# Predictions of a model fitted to DFT for possibly hypothetical materials

## interface of In0.625Ga0.375As0.9375P0.0625 with In0.125Ga0.875As0.25Sb0.75 on a (001) GaSb substrate
ML-HSE06+SOC results
remark: this method failed a lab check
valence band step from In0.125Ga0.875As0.25Sb0.75 to In0.625Ga0.375As0.9375P0.0625: -0.37 eV

## ZrS3(001) on WSi2(101)
ML-r²SCAN+rVV10 results
remark: this method failed a lab check
work per unit area to separate the interface into two free surfaces: 0.85 J m⁻²

## amorphous As9Ga6Ge6Se69S10
ML-r²SCAN+D3 results
remark: a learned potential made the glass
predicted E_g (without band tails): 1.57 eV

## (103)-oriented Sn4GaMg4 surface (I4/mmm, #139)
ML-r²SCAN results
surface energy per unit area: 0.47 J m⁻²